Estimates, from a fitted model

For each compound: ML-estimated band gap [eV]; ML-estimated Debye temperature Θ_D [kelvin]
Cu<sub>2.03</sub>Zn<sub>1.04</sub>Sn<sub>0.0132</sub>Ge<sub>0.6468</sub>Si<sub>0.31</sub>Se<sub>4</sub> | 1.5 268
Mg<sub>0.24</sub>Mn<sub>0.76</sub>CN<sub>2</sub> (Pna2<sub>1</sub>) | 3.6 444
KCe<sub>2</sub>CuSe<sub>4</sub> (potassium cerium copper selenide) | 1.6 202
GeS<sub>0.09</sub>Se<sub>0.91</sub> | 1.2 225
ordered CsFeSe<sub>0.5</sub>S<sub>2.5</sub> | 1.1 179
YbRbCuSe<sub>3</sub> (ytterbium rubidium copper selenide) | 1.1 178
CONI (P212121) | 2.8 150
InGaCu<sub>0.75</sub>Rb<sub>0.25</sub>S<sub>3.5</sub> | 2.1 267
Zr<sub>6.3</sub>Hf<sub>0.7</sub>O<sub>13</sub> (zirconium hafnium oxide) | 5.2 559
V<sub>0.38</sub>P<sub>0.62</sub>PdS | 0.8 272
Cu2 Ge1 S4 Tl2 | 1.8 220
BaZrS<sub>1.8</sub>Se<sub>1.2</sub> | 1.6 253
Sr2CaFeCl2O3 | 2.4 331
Bi1 Cd1 Cl1 Se2 (Pnma) | 1.5 175
Mn1 O5 S2 | 4.1 312
AlIn<sub>2.85</sub>Ga<sub>0.15</sub>Sb<sub>4</sub> (aluminum indium gallium antimonide) | 0.63 223
Cs<sub>2</sub>MgSn<sub>3</sub>Te<sub>8</sub> (cesium magnesium tin telluride) | 1.1 128
Na0.9K0.1SmP2S6 | 2.7 245
Cs2NaBiBr6 | 2.6 136
La<sub>3</sub>AlCuS<sub>7</sub> (lanthanum aluminum copper sulfide) | 2.5 298
KBi<sub>0.8</sub>Al<sub>0.2</sub>S<sub>2</sub> (potassium bismuth aluminum sulfide) (R-3m) | 1.4 213
Sn0.62Ge0.38Se | 0.9 194
Ag1 Bi1 Se6 Ta2 | 0.51 184
Cu<sub>0.3</sub>Ba<sub>0.7</sub>CoO<sub>2</sub> (copper barium cobalt oxide) | 1.5 318